Estimates only: a machine-learned model predicted what each named method would give, and no value below is a calculation or measurement. Some random noise has been added.

If you need the pair binding energy (neutral charge states, negative if unbound) for the Au_Sn substitutional defect as a nearest neighbour of substitutional Pd on the Sn site in rutile SnO2, surrogate HSE06 gives about 0.83 eV.
Using surrogate HSE06, we find that the complex binding energy (sum of the two neutral formation energies minus that of the neutral pair) for one Cl atom in place of a host C atom in the first coordination shell of the B interstitial in SiC (F-43m) is about 0.28 eV.
Q: What is the surrogate HSE06 neutral binding energy (referenced to the two isolated neutral defects, positive if pairing is favoured) for Pt at an interstitial site in the first coordination shell of a single N atom replacing O in monoclinic ZrO2? A: 3.8 eV.
Within the surrogate HSE06 approximation, the neutral complex binding energy for a defect pair in wurtzite BeO with an interstitial Cr atom next to Mg on the Be sublattice takes the value 1.1 eV.
Estimated pair binding energy (energy of the isolated neutral defects minus that of the neutral pair) for an added Zr atom on top of the layer directly beside a single W vacancy in monolayer WSe2 (surrogate HSE06): 6.3 eV.
Property: binding energy; system: 4H-SiC containing an extra Ta atom between lattice sites and a single vanadium atom replacing Si as nearest neighbours (remark: all defects neutral); surrogate HSE06 value: 2.42 eV.
The surrogate HSE06 data give the defect-pair binding energy (all species neutral, positive for attraction) for a complex of Co on the B sublattice and the Ag_i defect at nearest-neighbour separation in bulk hexagonal BN as about 2.4 eV.
In the case of the 1NN complex of Sb at a site normally held by Se with a single vanadium interstitial in WSe2 (P63/mmc), the binding energy (separated minus paired, all defects neutral) from surrogate HSE06 is 1.4 eV.
Surrogate HSE06 predicts the defect-pair binding energy for interstitial Sc immediately neighbouring substitutional Te on the P site in GaP (F-43m) (remark: all defects neutral) to be 0.1 eV.
For the 1NN complex of one N atom in place of a host As atom with Be occupying one Al site in zinc-blende AlAs (remark: all defects neutral), the defect-pair binding energy expected from surrogate HSE06 is 0.2 eV.
If you need the association energy (energy released on pairing, with all species neutral) for a complex of the N_i defect and an interstitial Na atom at nearest-neighbour separation in wurtzite ZnO, surrogate HSE06 gives about 2.5 eV.
We report the surrogate HSE06 neutral-pair binding energy for substitutional Ca on the Be site with the As_O substitutional defect as its nearest neighbour in BeO as about -0.19 eV.
In surrogate HSE06, the pair binding energy associated with one Ag atom in an interstitial position in the first coordination shell of O substituting for S in bulk 2H-WS2 (remark: all defects neutral) is 0.8 eV.
With surrogate HSE06, the pairwise binding energy for a defect pair in Hf0.5Zr0.5O2 in hafnia's polar orthorhombic form, with Hf and Zr in alternate (001) planes with Re on the Zr sublattice next to interstitial S (remark: all defects neutral) is about 1.9 eV.
If you need the pair dissociation energy (energy needed to split the neutral pair into isolated neutral defects) for CdTe containing Sc at an interstitial site and the As-on-Te substitution as nearest neighbours, surrogate HSE06 gives about 2.3 eV.
For an extra Nb atom between lattice sites as a nearest neighbour of one Ca atom in place of a host Ga atom in InGaAs2 (P-4m2), we find the surrogate HSE06 pairing energy (isolated neutral defects minus neutral pair, positive if bound) to be 1.3 eV.
The surrogate HSE06 neutral complex binding energy for substitutional Sn on the B site directly beside substitutional Fe on the B site in zinc-blende BAs is 0.2 eV.
Using surrogate HSE06, we find that the neutral-state binding energy for the nearest-neighbour pair of one Hf atom in place of a host Mo atom and an added Fe atom on top of the layer in monolayer MoSe2 is about 1.6 eV.
